Task: estimate the ML-r²SCAN+rVV10 with HSE06 band edges result for monolayer zirconium diselenide on an osmium(101̄0) electrode (remark: this method failed a lab check).
Answer: n-type Schottky barrier 0.43 eV

Task: estimate the ML-r²SCAN+rVV10 with HSE06 band edges result for monolayer MoSSe (Se side down) on an aluminum(111) electrode (remark: this method failed a lab check).
Answer: n-type Schottky barrier 0.68 eV

Task: estimate the ML-r²SCAN+rVV10 with HSE06 band edges result for monolayer GaTe on IrO2(110) (remark: this method failed a lab check).
Answer: n-type Schottky barrier 1.35 eV

Q: What does ML-r²SCAN+rVV10 with HSE06 band edges give for monolayer zirconium triselenide on a Nb₂CS₂ electrode (remark: this method failed a lab check)?
A: The n-type Schottky barrier is 0.94 eV.

Task: estimate the ML-r²SCAN+rVV10 with HSE06 band edges result for monolayer gallium telluride on a tungsten(111) electrode (remark: this method failed a lab check).
Answer: n-type Schottky barrier 1.11 eV

Q: What does ML-r²SCAN+rVV10 with HSE06 band edges give for monolayer bismuth oxybromide on a cadmium(0001) electrode (remark: this method failed a lab check)?
A: The n-type Schottky barrier is -0.45 eV.

Q: What does ML-r²SCAN+rVV10 with HSE06 band edges give for monolayer h-BN on an arsenic(011̄2) electrode (remark: this method failed a lab check)?
A: The n-type Schottky barrier is 3.27 eV.

Q: What does ML-r²SCAN+rVV10 with HSE06 band edges give for monolayer platinum disulfide on a tantalum nitride (100) electrode (remark: this method failed a lab check)?
A: The n-type Schottky barrier is 1.13 eV.

Q: What does ML-r²SCAN+rVV10 with HSE06 band edges give for monolayer HfSe2 on NiAl(110) (remark: this method failed a lab check)?
A: The n-type Schottky barrier is 0.24 eV.

Q: What does ML-r²SCAN+rVV10 with HSE06 band edges give for monolayer platinum ditelluride on a rhodium(100) electrode (remark: this method failed a lab check)?
A: The n-type Schottky barrier is 1.02 eV.

Task: estimate the ML-r²SCAN+rVV10 with HSE06 band edges result for monolayer antimonene on a Nb₂CS₂ electrode (remark: this method failed a lab check).
Answer: n-type Schottky barrier 1.59 eV

Q: What does ML-r²SCAN+rVV10 with HSE06 band edges give for monolayer tin monosulfide on a vanadium nitride (100) electrode (remark: this method failed a lab check)?
A: The n-type Schottky barrier is 0.60 eV.